Q: What does ML-r²SCAN+rVV10 give for a neutral vacant Te site (Va_Te) in Ca3Th5Cr4TeP (space group Immm, no. 71) (Te-rich conditions)?
A: The energy of formation is 4.28 eV.

Task: estimate the ML-r²SCAN result for a neutral vacant P site (Va_P) in Zr3GaP (space group Pm-3m, no. 221) (P-rich conditions).
Answer: energy of formation 3.16 eV

Task: estimate the ML-r²SCAN+rVV10 result for a neutral vacant Se site (Va_Se) in LaVSeS (space group I-4c2, no. 120) (Se-rich conditions).
Answer: energy of formation 4.26 eV

Q: What does ML-r²SCAN+rVV10 give for a neutral vacant Te site (Va_Te) in NaCaMgGaTe4 (space group I-42m, no. 121) (Te-rich conditions)?
A: The energy of formation is 2.49 eV.

Q: What does ML-r²SCAN give for a neutral vacant Si site (Va_Si) in strontium disilicide (space group R-3m, no. 166) (Si-rich conditions)?
A: The energy of formation is 1.83 eV.

Task: estimate the ML-r²SCAN result for a neutral vacant Os site (Va_Os) in Ti2Os3As (space group P-3m1, no. 164) (Os-rich conditions).
Answer: energy of formation -0.11 eV

Q: What does ML-r²SCAN give for a neutral vacant N site (Va_N) in BaYb3N4 (space group Pm-3m, no. 221) (N-rich conditions)?
A: The energy of formation is -0.47 eV.

Task: estimate the ML-r²SCAN result for a neutral vacant Bi site (Va_Bi) in platinum dibismuthide (space group P2_1/c, no. 14) (Bi-rich conditions).
Answer: energy of formation 2.06 eV

Task: estimate the ML-r²SCAN result for a neutral vacant Ca site (Va_Ca) in CaTi4O9 (space group Pmmn, no. 59) (Ca-rich conditions).
Answer: energy of formation 9.94 eV

Task: estimate the ML-r²SCAN+rVV10 result for a neutral vacant Hg site (Va_Hg) in In2Hg5Te4S4 (space group Pm, no. 6) (Hg-rich conditions).
Answer: energy of formation 1.17 eV

Q: What does ML-r²SCAN give for a neutral Hf vacancy in YHfGa3 (space group Pm-3m) (Hf-rich)?
A: The energy of formation is 1.25 eV.

Q: What does ML-r²SCAN give for a neutral O vacancy in AgRhCaO6 (space group P-421m) (O-rich)?
A: The energy of formation is 0.07 eV.

Task: estimate the ML-r²SCAN result for a neutral vacant Mg site (Va_Mg) in Ag4Mg8ZnAl3Te16 (space group Pm, no. 6) (Mg-rich conditions).
Answer: energy of formation 3.18 eV

Q: What does ML-r²SCAN give for a neutral vacant Ge site (Va_Ge) in Ir2TiGe (space group I4/mmm, no. 139) (Ge-rich conditions)?
A: The energy of formation is 1.00 eV.

Q: What does ML-r²SCAN+rVV10 give for a neutral vacant Co site (Va_Co) in Co4RhS8 (space group C2/m, no. 12) (Co-rich conditions)?
A: The energy of formation is 2.32 eV.

Task: estimate the ML-r²SCAN result for a neutral vacant Sc site (Va_Sc) in Sc3CoGe2 (space group P4/mmm, no. 123) (Sc-rich conditions).
Answer: energy of formation 1.82 eV

Q: What does ML-r²SCAN give for a neutral vacant As site (Va_As) in copper(II) arsenate (space group P-1, no. 2) (As-rich conditions)?
A: The energy of formation is 7.47 eV.

Task: estimate the ML-r²SCAN result for a neutral vacant La site (Va_La) in La2ScGaO6 (space group P-1, no. 2) (La-rich conditions).
Answer: energy of formation 12.99 eV

Q: What does ML-r²SCAN give for a neutral vacant Al site (Va_Al) in Ga5TaPt6Al4Sb2 (space group C2, no. 5) (Al-rich conditions)?
A: The energy of formation is 2.82 eV.

Q: What does ML-r²SCAN+rVV10 give for a neutral Li vacancy in Li5SbSe (space group P63/mmc) (Li-rich)?
A: The energy of formation is 1.43 eV.

Q: What does ML-r²SCAN give for a neutral vacant Se site (Va_Se) in Y3AlSeF10 (space group Imm2, no. 44) (Se-rich conditions)?
A: The energy of formation is 3.78 eV.

Q: What does ML-r²SCAN give for a neutral vacant O site (Va_O) in BP3O9 (space group P2_1/c, no. 14) (O-rich conditions)?
A: The energy of formation is 3.72 eV.

Task: estimate the ML-r²SCAN result for a neutral vacant Pt site (Va_Pt) in GePt2Si3 (space group Pmc2_1, no. 26) (Pt-rich conditions).
Answer: energy of formation 3.04 eV

Task: estimate the ML-r²SCAN+rVV10 result for a neutral vacant Ag site (Va_Ag) in SmAg3S3 (space group R-3, no. 148) (Ag-rich conditions).
Answer: energy of formation 0.80 eV